Throughout this document, values are a machine-learned model's estimates of what the named functional would produce, not calculations or measurements. Some random noise has been added.

The ML-predicted r2SCAN prediction for the relaxed work of separation (cost per unit area of detaching the film, with the impurity on the more favourable face) of Ti-ended Ti2AlN(0001) (211 MAX structure) covered first with 5.2 O atoms per square nanometre and then with Ta(110) (remark: not checked against measurements) is 3.6 J/m².
We report the ML-predicted r2SCAN relaxed interfacial work of separation for Au(111)/VSi2(0001) (C40 structure) with F at an areal density of 11.3 nm^-2 between film and substrate (remark: not checked against measurements) as 0.1 J/m2.
The ML-predicted HSE06 number for the binding energy (energy released when two neutral defects form a neutral pair) of a defect pair in HfSiO4 (I41/amd) with the N-on-O substitution next to one Sb atom in place of a host Si atom is 5.2 eV.
ML-predicted r2SCAN relaxed separation energy per unit area for rhombohedral trifluoride-type AlF3(01-12) covered first with P at 5.2 atoms per nm² and then with Ta(110) (remark: not checked against measurements): about 0.6 J/m².
We report the ML-predicted HSE06 pair dissociation energy (energy needed to split the neutral pair into isolated neutral defects) for a pair of adjacent defects in ZnO comprising the N-on-O substitution and Br on the O sublattice as about 1.8 eV.
ML-predicted HSE06 puts the defect-pair binding energy (all species neutral, positive for attraction) for the first-neighbour pair formed by the Ta-on-Zr substitution and one Re atom in place of a host Zr atom in ZrO2 at 3.1 eV.
In this work, the separation energy per unit area (after relaxation, impurity kept on the side that minimizes the energy) for the Ba(110)/tungsten carbide-type MoC(10-10) junction incorporating O at a coverage of 1.67 ML (remark: not checked against measurements) at the ML-predicted r2SCAN level is about 0.1 J/m².
Result for molybdenum disilicide-type MoSi2(001) covered first with N at 3.3 atoms per nm² and then with Co(0001) (remark: not checked against measurements), ML-predicted r2SCAN level, relaxed separation work (lower of the values for leaving the impurity on the film or on the substrate): about 3.66 J/m².
Evaluating the relaxed interfacial work of separation for a layer of Ru(0001) on a substrate of B-ended VB2(0001) (aluminium diboride structure) with a sheet density of 9.3e14 C atoms per cm² sandwiched between them (remark: not checked against measurements) with ML-predicted r2SCAN gives 3.0 J/m².
ML-predicted HSE06 trap binding energy (last interstitial only, all species neutral, positive if trapped) for an interstitial vanadium atom added to a vacancy with four Zn on neighbouring lattice sites in Si (Fd-3m): about 2.5 eV.
For the film-substrate work of separation (including relaxation, with the impurity remaining on the surface where it is more stable) for the Pt(001)/scheelite-type SrMoO4(112) stack with 5.6e14 atoms/cm² of B between the layers (remark: this method failed a lab check: a work of adhesion's change between two substrates), the ML-predicted r2SCAN+rVV10 value is 0.65 J/m².
Question: For substitutional Ru and Ta on a host lattice site side by side in Si, what is the defect binding energy (pair and separate parts all uncharged, positive means bound) in ML-predicted HSE06? Answer: 2.3 eV.
The ML-predicted HSE06 number for the binding energy of the Cr interstitial taken up by the Zn vacancy in zinc-blende ZnS (remark: all defects neutral) is 6.06 eV.
With the ML-predicted r2SCAN functional, the segregation energy (minimum dopant energy over interface sites minus its energy within the semiconductor) for the Sn_Si substitutional defect where Y meets SiGe(001) (remark: an idealized interface) works out to about -0.2 eV.
